Rough figures, taken from calculations and perturbed at random.

Next is a BiOCl/WTeS van der Waals heterostructure (remark: this method failed a lab check: barrier for holes), where approximate r2SCAN+rVV10 with HSE06 band edges puts the hole barrier from the lower sheet into the upper at 2.52 eV.
Note that the approximate r2SCAN+rVV10 with HSE06 band edges hole barrier from the lower sheet into the upper for a MgAl2Se4/GaS van der Waals heterostructure (remark: this method failed a lab check: barrier for holes) is about -1.42 eV.
The table lists the approximate r2SCAN+rVV10 with HSE06 band edges hole barrier from the lower sheet into the upper for a LaOCl/MoTe2 van der Waals heterostructure (remark: this method failed a lab check: barrier for holes) as about 3.09 eV.
The approximate r2SCAN+rVV10 with HSE06 band edges data give the hole barrier from the lower sheet into the upper for a ZrSe2/BiITe van der Waals heterostructure (remark: this method failed a lab check: barrier for holes) as 0.45 eV.
In this work, the hole barrier from the lower sheet into the upper for PtSeS on PtTeS (remark: this method failed a lab check: barrier for holes) at the approximate r2SCAN+rVV10 with HSE06 band edges level is 0.5 eV.
